- amorphous Zn56Si21Al12Mg11 oxide: ML-r2SCAN+rVV10 (remark: a learned potential made the glass) Young's modulus 93 GPa